Q: What does ML-r2SCAN give for Cu13Ni3 [C2/m, #12]?
A: The estimated band gap is 0.00 eV.

Task: estimate the ML-r2SCAN result for LiYH4 [I41/a].
Answer: electronic permittivity by r2SCAN 4.62